cubic V2HfO7 in Pa-3, H interstitial defect, at the allowed chemical potentials that minimize its formation energy by ML-r2SCAN with HSE06 band edges (remark: further charges may be stable) → defect formation energy at mid-gap -0.4 eV
Au (111)/Ta2O5 (100) (B-type pentoxide type) interface by ML-r2SCAN+rVV10 with HSE06 band edges → Schottky barrier height for electrons 0.9 eV
Ti3Ir/a-Al2O3 interface, with 2 interfacial O atoms per nm² by ML-r²SCAN (remark: a learned potential made the glass; this method failed a lab check) → effective work function of the metal on the dielectric 3.8 eV
P63/mmc MoS2(0001) on Pnma Sb2S3(100) by ML-r2SCAN+rVV10 with HSE06 band edges → hole barrier from MoS2 into Sb2S3 0.0 eV